Estimated by a model fitted to DFT

Calculations on the Cr3C(011)/Au(111) interface with ML-predicted r²SCAN+rVV10 yield an interfacial work of separation of 3.5 J m-2.
With ML-predicted r²SCAN+rVV10, we obtain for the HoTl(100)/BeSe(110) interface (remark: this method failed a lab check: work of separation) an interfacial work of separation of 1.3 J m-2.
With ML-predicted r²SCAN+rVV10, we obtain for the NdCd(110)/Sr2SnS4(100) interface (remark: this method failed a lab check: work of separation) an interfacial work of separation of 1.4 J m-2.
Calculations on the cubic GaN(100)/Cu2CdSiTe4(001) interface with ML-predicted r²SCAN+rVV10 yield an interfacial work of separation of 1.8 J m-2.
With ML-predicted r²SCAN+rVV10, we obtain for the Mo2N(101)/ScPt(110) interface an interfacial work of separation of 3.5 J m-2.
With ML-predicted r²SCAN+rVV10, we obtain for R-3m PdCoO2(0001) on I4/mcm CuAl2(110) an interfacial work of separation of 5.6 J m-2.
Calculations on the La(001)/TiN(110) interface with ML-predicted r²SCAN+rVV10 (remark: this method has passed no lab check, and failed one on pairs that react) yield an interfacial work of separation of 2.8 J m-2.
Calculations on the Sc2C(0001)/Ti2O(01-11) interface with ML-predicted r²SCAN+rVV10 yield an interfacial work of separation of 2.4 J m-2.